Within ML-r2SCAN meta-GGA, the (111) facet of Cr2 Mo1 N1 (P4/mbm) is found to have a H2O adsorption energy (r2SCAN) of -0.91 eV. La1 O3 Tm1 (P-62c) was studied in ML-PBE0, where its static k value equals 19.1. Within ML-r²SCAN+rVV10 with HSE06 band edges, the Au(100)–SnSe monolayer interface (remark: this method failed a lab check) is found to have a Schottky barrier height for electrons of 0.85 eV. Bi1 Mo4 Ru3 (Pmmm) was studied in ML-r2SCAN meta-GGA, where its predicted band gap equals 0.00 eV. Co3 Dy2 Ge5 (C2/c) was studied in ML-r2SCAN meta-GGA (remark: without LO-TO splitting), where its top zone-centre optical mode equals 296 1/cm. LiScO2 (R-3m) (at 300 K) was studied in ML-r2SCAN meta-GGA, where its κ_L (isotopically pure) equals 6.1 W/mK. P3 Pt4 Y2 (I-4m2) was studied in ML-r2SCAN meta-GGA, where its bulk modulus equals 162 GPa. The H interstitial (H_i) in N3 Nb1 Sr2 (C2/c) (in the growth limit that most favours this defect) was studied in ML-r²SCAN with HSE06 band edges (remark: further charges may be stable), where its ΔH_f (E_F = E_VBM + E_g/2) equals 0.64 eV.